ML-DFT (r2SCAN) predicts that the a-SiO2/AgRe interface (remark: a learned potential made the glass; this method failed a lab check) has an effective work function (EWF) of 3.89 eV.
ML-HSE06+SOC predicts that In0.875Al0.125As0.5625P0.4375/InAs0.6875Sb0.3125 on InAs0.25P0.75(001) (remark: this method failed a lab check) has an Ec(InAs0.6875Sb0.3125) - Ec(In0.875Al0.125As0.5625P0.4375) of -0.26 eV.
ML-r2SCAN+rVV10 with HSE06 band edges predicts that Fm-3m TaN(100) on R-3m CaGa2As2(10-14) (remark: this method failed a lab check) has a Schottky barrier Φn of 0.82 eV.
ML-r2SCAN with HSE06's shift predicts that non-crystalline Te-Ge-B-Se (15 at.% Ge, 11 at.% B and 11 at.% Se, balance Te) (remark: a learned potential made the glass; this method failed a lab check) has a predicted Tauc-plot optical bandgap of 0.75 eV.